Surrogate-model predictions

ML-r²SCAN+rVV10 predicts that R-3m LiPb(01-12) on C2/m HgCdO2(11-1) (remark: this method failed a lab check: work of separation) has a work per unit area to separate the interface into two free surfaces of 1.24 J m⁻².
ML-r²SCAN+rVV10 gives Cu6Sn5(100)/Sr4P2O(001) (remark: this method failed a lab check: work of separation) a work per unit area to separate the interface into two free surfaces of 1.21 J m⁻².
ML-r²SCAN+rVV10 gives P-6m2 MoP(0001) on Fm-3m VH2(111) a work per unit area to separate the interface into two free surfaces of 4.16 J m⁻².
ML-r²SCAN+rVV10 predicts that a Pt(111) coating on CdF2(110) (remark: this method failed a lab check: a work of adhesion's change between two substrates) has a reversible work per unit area to separate the interface into two free surfaces of 0.99 J m⁻².
ML-r²SCAN+rVV10 predicts that Ti6O(0001)/TaRu(101) has a work per unit area to separate the interface into two free surfaces of 4.65 J m⁻².
ML-r²SCAN+rVV10 predicts that CdBr2(0001)/Mg2NF(101) has a work per unit area to separate the interface into two free surfaces of 0.35 J m⁻².
ML-r²SCAN+rVV10 gives In(001)/GeS2(001) (remark: this method failed a lab check: work of separation) a work per unit area to separate the interface into two free surfaces of 0.3 J m⁻².
ML-r²SCAN+rVV10 predicts that ZrRu(100)/AlGaAs2(100) [zincblende (110)] (remark: this method failed a lab check: work of separation) has a work per unit area to separate the interface into two free surfaces of 3.21 J m⁻².
ML-r²SCAN+rVV10 gives TaN(11-20) [P-6m2]/TaIr3(110) a work per unit area to separate the interface into two free surfaces of 4.84 J m⁻².
ML-r²SCAN+rVV10 predicts that CuMnAs(001)/Hf5Te4(110) has a work per unit area to separate the interface into two free surfaces of 1.76 J m⁻².
ML-r²SCAN+rVV10 gives MoGe2(101)/HfH2(101) a work per unit area to separate the interface into two free surfaces of 2.95 J m⁻².
ML-r²SCAN+rVV10 gives KNO3(11-20)/KLaTe2(0001) a work per unit area to separate the interface into two free surfaces of 0.19 J m⁻².